Surrogate-model predictions

## hexagonal Zr₅Al₃C(101̄0) on top of tetragonal NbPd₃(001)
ML-estimated r²SCAN+rVV10 results
work of separation: 4.44 J/m²

## cubic MgAg(111) on top of cubic SrTiO₃(100)
ML-estimated r²SCAN+rVV10 results
remark: this method failed a lab check: work of separation
work of separation: 1.73 J/m²

## hexagonal MgTe(101̄0) on top of rhombohedral Bi₂Te₃(0001)
ML-estimated r²SCAN+rVV10 results
work of separation: 0.33 J/m²

## Fm-3m Pt(100) on Pm-3m TlBr(110)
ML-estimated r²SCAN+rVV10 results
remark: this method failed a lab check: work of separation
work of separation: 1.26 J/m²

## cubic Ir(100) on top of monoclinic Pt₆Si₅(001)
ML-estimated r²SCAN+rVV10 results
work of separation: 5.13 J/m²

## cubic LuPd(110) on top of cubic CsBr(100)
ML-estimated r²SCAN+rVV10 results
remark: this method failed a lab check: work of separation
work of separation: 0.44 J/m²

## trigonal ZrS₂(0001) on top of cubic Na₂Se(111)
ML-estimated r²SCAN+rVV10 results
work of separation: 0.3 J/m²

## cubic TmAu(111) on top of L10 NbIr(101)
ML-estimated r²SCAN+rVV10 results
work of separation: 3.14 J/m²

## orthorhombic Nb₃B₄(001) on top of monoclinic Ta₂O₅(100)
ML-estimated r²SCAN+rVV10 results
remark: this method failed a lab check: work of separation
work of separation: 2.45 J/m²

## P-3m1 Ta2C(0001) on Pnma PtSi(101)
ML-estimated r²SCAN+rVV10 results
work of separation: 4.4 J/m²

## cubic YMg(100) on top of hexagonal Hf(0001)
ML-estimated r²SCAN+rVV10 results
work of separation: 2.64 J/m²

## hexagonal NbB₂(101̄1) on top of orthorhombic Nb₂C(100)
ML-estimated r²SCAN+rVV10 results
work of separation: 3.13 J/m²

## fcc Ni(100) on top of TaN(101̄0) (P6̄m2)
ML-estimated r²SCAN+rVV10 results
work of separation: 3 J/m²

## fcc Pt(100) on top of orthorhombic Nb₃B₄(101)
ML-estimated r²SCAN+rVV10 results
work of separation: 5.79 J/m²

## orthorhombic RuB₂(001) on top of rhombohedral Zr₃O(0001)
ML-estimated r²SCAN+rVV10 results
work of separation: 4.51 J/m²

## fcc Al(100) on top of hexagonal La(0001)
ML-estimated r²SCAN+rVV10 results
work of separation: 2.25 J/m²

## C15 LuIr₂(110) on top of cubic AcH₂(110)
ML-estimated r²SCAN+rVV10 results
work of separation: 2.85 J/m²

## Cu₃Au(111) in contact with MoO₃(100)
ML-estimated r²SCAN+rVV10 results
remark: this method failed a lab check: a work of adhesion's change between two substrates
work of separation: 0.83 J/m²

## half-Heusler TmNiSb(100) on top of monoclinic SrBi₂O₄(100)
ML-estimated r²SCAN+rVV10 results
work of separation: 1 J/m²

## anti-ThCr2Si2-type La₂BiO₂(103) on top of fcc Pt(110)
ML-estimated r²SCAN+rVV10 results
work of separation: 2.44 J/m²

## P6/mmm YGa2(11-20) on P-43m Cu3VS4(110)
ML-estimated r²SCAN+rVV10 results
remark: this method failed a lab check: work of separation
work of separation: 1.69 J/m²

## trigonal CaMg₂Sb₂(0001) on top of cubic Si(110)
ML-estimated r²SCAN+rVV10 results
work of separation: 1.13 J/m²

## tetragonal Ta₂B(001) on top of MAX-phase Zr₂InN(0001)
ML-estimated r²SCAN+rVV10 results
work of separation: 4.63 J/m²

## P-31m Ta2N(11-2-1) on I4/mcm W5Si3(101)
ML-estimated r²SCAN+rVV10 results
work of separation: 4.72 J/m²

## C2/m CoGe(110) on P6/mmm VB2(10-12)
ML-estimated r²SCAN+rVV10 results
work of separation: 4.16 J/m²

## ε-Cu₁₅Si₄(100) on top of cubic RbH(100)
ML-estimated r²SCAN+rVV10 results
remark: this method failed a lab check: work of separation
work of separation: 0.93 J/m²

## fcc Pd(100) on top of tetragonal Si₃Ge(210) [diamond structure (310)]
ML-estimated r²SCAN+rVV10 results
remark: this method failed a lab check: work of separation
work of separation: 4.09 J/m²

## bcc V(100) on top of monoclinic ZrO₂(110)
ML-estimated r²SCAN+rVV10 results
remark: this method failed a lab check: work of separation
work of separation: 2.22 J/m²

## antiperovskite Ti₃AlN(100) on top of monoclinic Ni₃Sn₄(001)
ML-estimated r²SCAN+rVV10 results
work of separation: 3.09 J/m²

## bcc Nb(100) on top of orthorhombic NiSi(011)
ML-estimated r²SCAN+rVV10 results
work of separation: 4.32 J/m²

## cubic Ca₃BiN(110) on top of cubic BaSe(100)
ML-estimated r²SCAN+rVV10 results
work of separation: 0.54 J/m²

## F-43m CdSe(100) on R-3 ZnTiO3(0001)
ML-estimated r²SCAN+rVV10 results
work of separation: 0.76 J/m²